Rough figures, taken from calculations and perturbed at random.

Density functional theory with approximate dielectric-dependent hybrid with spin–orbit coupling puts the conduction band offset Ec(β-Al1.5In0.25Ga0.25O3) − Ec(β-Al0.75Ga1.25O3) for the β-Ga1.25Al0.75O3/β-Al1.5In0.25Ga0.25O3 heterojunction, (010) orientation, at the in-plane lattice constant of β-Al0.75Ga1.25O3 at 0.13 eV.
We consider the AlP0.0625As0.9375/AlP0.1875As0.8125 heterojunction, (001) orientation, at the in-plane lattice constant of GaAs, for which the approximate HSE06 with spin–orbit coupling conduction band offset Ec(AlAs0.8125P0.1875) − Ec(AlAs0.9375P0.0625) is -0.2 eV.
If you need the conduction band offset Ec(Si0.28125Ge0.59375Sn0.125) − Ec(Si0.4375Ge0.5625) for Si0.4375Ge0.5625/Si0.28125Ge0.59375Sn0.125 on Si0.25Ge0.75(110), approximate HSE06 with spin–orbit coupling gives about 0.18 eV.
Property: conduction band offset Ec(Ba0.5Ca0.5TiO3) − Ec(AgNbO3); system: the silver niobate/Ca0.5Ba0.5TiO3 heterojunction, (001) orientation, at the in-plane lattice constant of SrTiO3 (remark: this method failed a lab check: barrier for electrons); approximate dielectric-dependent hybrid with spin–orbit coupling value: 0.46 eV.
With the approximate HSE06 with spin–orbit coupling functional, the conduction band offset Ec(In0.5Al0.4375Ga0.0625P0.8125Sb0.1875) − Ec(Hg0.25Mg0.75S0.0625Se0.9375) for the Hg0.25Mg0.75S0.0625Se0.9375/In0.5Al0.4375Ga0.0625P0.8125Sb0.1875 heterojunction, (110) orientation, at the in-plane lattice constant of Zn0.1875Mg0.8125Se (remark: this method failed a lab check: barrier for electrons) works out to 0.44 eV.
We consider the Ge0.375Si0.625/Ge0.0625Si0.9375 heterojunction, (001) orientation, at the in-plane lattice constant of Si0.9375Ge0.0625, for which the approximate HSE06 with spin–orbit coupling conduction band offset Ec(Si0.9375Ge0.0625) − Ec(Si0.625Ge0.375) is -0.22 eV.
With approximate HSE06 with spin–orbit coupling, the conduction band offset Ec(In0.9375Al0.0625As0.375P0.625) − Ec(InP) for the indium phosphide/In0.9375Al0.0625As0.375P0.625 heterojunction, (001) orientation, at the in-plane lattice constant of InP is about -0.2 eV.
The approximate HSE06 with spin–orbit coupling value of the conduction band offset Ec(GaP0.8125Sb0.1875) − Ec(GaAs) for GaAs/GaP0.8125Sb0.1875 on GaAs(001) is 0.1 eV.
The approximate dielectric-dependent hybrid with spin–orbit coupling number for the conduction band offset Ec(Sr0.5Pb0.5HfO3) − Ec(LaInO3) of LaInO3/Sr0.5Pb0.5HfO3 on Sr0.5Pb0.5HfO3(001) (remark: this method failed a lab check: barrier for electrons) is about 0.0 eV.
For reference, the approximate HSE06 with spin–orbit coupling conduction band offset Ec(Hg0.4375Mg0.5625Se) − Ec(ZnSe0.625Te0.375) for the ZnTe0.375Se0.625/Mg0.5625Hg0.4375Se heterojunction, (001) orientation, at the in-plane lattice constant of Hg0.4375Mg0.5625Se is -0.6 eV.
Entry for the β-Ga1.25Al0.75O3/β-In0.25Al0.75GaO3 heterojunction, (001) orientation, at the in-plane lattice constant of β-Al0.75In0.25GaO3: approximate dielectric-dependent hybrid with spin–orbit coupling conduction band offset Ec(β-Al0.75In0.25GaO3) − Ec(β-Al0.75Ga1.25O3) = -0.20 eV.
Density functional theory with approximate HSE06 with spin–orbit coupling puts the conduction band offset Ec(AlN) − Ec(GaN) for the gallium nitride/aluminum nitride heterojunction, (0001) orientation, at the in-plane lattice constant of Al0.9375Ga0.0625N at 1.3 eV.
With the approximate HSE06 with spin–orbit coupling functional, the conduction band offset Ec(In0.3125Al0.5Ga0.1875P) − Ec(GaAs) for the gallium arsenide/In0.3125Al0.5Ga0.1875P heterojunction, (001) orientation, at the in-plane lattice constant of GaAs works out to about 0.23 eV.
